Machine-learning estimates for real and hypothetical materials (not simulated directly)

Crystal; Symmetry; Functional; Electron band mass [mₑ]
RaBeSi2N4; Pc; ML-r²SCAN, without spin-orbit coupling, over all directions; 0.56